Estimates, from a fitted model

Columns: ML-estimated polycrystalline Young's modulus [GPa]; ML-estimated mean atomic volume [Å³ per atom]
Ti0.95Dy0.05 | 110, 18.2
Ti0.91Zr0.09N | 450, 9.8
Ta0.87Fe0.13 | 220, 17.3
Ti0.85V0.15C | 470, 10.2
N3 Nb3 O7 Ti7 | 310, 11.0
Eu1 Ni5 Sb3 | 130, 16.9
V0.9Fe0.1 | 150, 13.5
P6/mmm YNi4.6Ga0.4 | 180, 13.7